Estimated by a model fitted to DFT

Compound  Symmetry  System  Functional  Remark  Result
4H-SiC  P63mc  cobalt in place of one carbon atom paired with a C_i interstitial  ML-HSE06  shallow levels aren't counted  transition level above valence band (0/-1) 2.15 eV
hexagonal La2O3  -  first-neighbour pair formed by the K_i defect and the Se-on-O substitution  surrogate HSE06  -  binding energy of the pair in charge state +7 -0.53 eV